{"formula": "monoclinic C13H10BF2N3", "sg": "No. 15", "xc": "ML-DFT-HSE06", "estimated energy gap [eV]": 2.5}
{"formula": "cubic Rb2MgWO6", "sg": "No. 225", "xc": "ML-DFT-HSE06", "estimated energy gap [eV]": 1.5}
{"formula": "triclinic Cu2NiTcO4", "sg": "No. 2", "xc": "ML-DFT-HSE06", "estimated energy gap [eV]": 2.1}
{"formula": "orthorhombic Rb2NiAs2", "sg": "No. 63", "xc": "ML-HSE06 with spin-orbit coupling", "estimated energy gap [eV]": 1.5}
{"formula": "monoclinic Ba3CaP2BrCl", "sg": "No. 4", "xc": "ML-DFT-HSE06", "estimated energy gap [eV]": 2.0}
{"formula": "Ac12H8Y6O2Se2", "sg": "Pccm", "xc": "ML-DFT-HSE06", "estimated energy gap [eV]": 0.0}
{"formula": "orthorhombic Cs5TaHg7Br16Cl6", "sg": "No. 25", "xc": "ML-DFT-HSE06", "estimated energy gap [eV]": 1.3}
{"formula": "hexagonal KSc2Hf3B8O2", "sg": "No. 187", "xc": "ML-DFT-HSE06", "estimated energy gap [eV]": 0.0}
{"formula": "tetragonal RbMgAs", "sg": "No. 129", "xc": "ML-GW (G₀W₀@r²SCAN)", "estimated energy gap [eV]": 2.5}
{"formula": "Ba3PbLu2N9", "sg": "Immm", "xc": "ML-DFT-HSE06", "estimated energy gap [eV]": 0.0}
{"formula": "trigonal TlAm2I6", "sg": "No. 162", "xc": "ML-DFT-HSE06", "estimated energy gap [eV]": 0.1}
{"formula": "hexagonal K3F4", "sg": "No. 176", "xc": "ML-DFT-HSE06", "estimated energy gap [eV]": 2.2}